Estimated by a model fitted to DFT

Tl(0001) on top of BaAgSb(0001) | surrogate r2SCAN+rVV10 (remark: this method failed a lab check: work of separation) | ideal work of separation: 0.89 J m⁻²
I4/mcm Zr2Ni(101) on I4/mcm Ta2Si(101) | surrogate r2SCAN+rVV10 | ideal work of separation: 4.62 J m⁻²